ML estimates (not first-principles results).

Calculations on the scandium hafnium oxide Sc2HfO5 (Pnma) with ML-HSE06 yield an estimated VBM–CBM gap of 4.7 eV.

Calculations on the cadmium nickel bismuth oxide Cd2Ni3BiO8 (C2/m) with ML-HSE06 yield an estimated VBM–CBM gap of 1.0 eV.

With ML-HSE06, we obtain for Rb2NiF6 (rubidium hexafluoronickelate(IV)) (Fm-3m) an estimated VBM–CBM gap of 4.6 eV.

With ML-HSE06, we obtain for Ba3TaAs3O (Pnma) an estimated VBM–CBM gap of 1.7 eV.

With ML-HSE06, we obtain for the strontium lanthanum nickel oxide SrLaNi2O6 (Fm-3m) an estimated VBM–CBM gap of 0.0 eV.

Calculations on Bi2WO6 (bismuth tungstate) (P-42_1m) with ML-HSE06 yield an estimated VBM–CBM gap of 3.3 eV.

With ML-HSE06, we obtain for ZnCdHgTe3 (Cmc21) an estimated VBM–CBM gap of 1.2 eV.

With ML-HSE06, we obtain for the gallium vanadium oxide GaV2O5 (C2/c) an estimated VBM–CBM gap of 1.9 eV.